A fitted model's guesses for real and hypothetical materials:

formula & symmetry & functional & Young's modulus [GPa] \\
\hline
LiScGe & P4/nmm & ML-DFT (r2SCAN) & 108 \\